Learned estimates of DFT results for real and hypothetical materials (not calculations).

When CaYNiF₇ (space group #11) is calculated with ML-r2SCAN+U shifted to the HSE06 gap, the direct absorption onset at α = 1 μm⁻¹ is 6.99 eV.
We ran ML-r2SCAN shifted to the HSE06 gap on Rb₂KCl₆ (space group #139) and found that its direct absorption onset at α = 1 μm⁻¹ is 2.71 eV.
We ran ML-r2SCAN+U shifted to the HSE06 gap on Zn₂Fe₃(SeO₄)₆ (space group #160) and found that its direct absorption onset at α = 1 μm⁻¹ is 3.51 eV.
We ran ML-r2SCAN shifted to the HSE06 gap on ZnBeSi₂N₄ (space group #82) and found that its direct absorption onset at α = 1 μm⁻¹ is 5.46 eV.
We ran ML-r2SCAN shifted to the HSE06 gap with spin–orbit coupling on K₂US₄ (space group #139) and found that its direct absorption onset at α = 1 μm⁻¹ is 1.11 eV.
When Ba₅As₂S₂ (space group #123) is calculated with ML-r2SCAN+rVV10 shifted to the HSE06 gap, the direct absorption onset at α = 1 μm⁻¹ is 1.14 eV.
We ran ML-r2SCAN shifted to the HSE06 gap on Rb₃Rh₃NpS₈ (space group #166) and found that its direct absorption onset at α = 1 μm⁻¹ is 2.23 eV.
We ran ML-r2SCAN+rVV10 shifted to the HSE06 gap on RbKAgSeCl (space group P63mc) and found that its direct absorption onset at α = 1 μm⁻¹ is 1.97 eV.